These calculated values have been blurred a little, so none is exact

Calculations on the Ti interstitial carrying total charge +2 in HfO2 (Pca21) (polar orthorhombic, unpaired electrons: 2) with approximate r2SCAN (remark: r2SCAN's barrier changed by +0.40 eV from the smaller supercell to the larger, so it may not be converged in the cell's size; If the spin changes on the way, to 0 unpaired electrons, the barrier in r2SCAN could be as low as 2.57 eV) yield a diffusion barrier (along [0 0 1]) of 2.61 eV.
With approximate r2SCAN, we obtain for B_Si bound to a nearest-neighbour Si vacancy with charge 0 in SiC (3C, unpaired electrons: 1) an energy barrier for diffusion (excluding formation) (in all three dimensions) of 6.86 eV.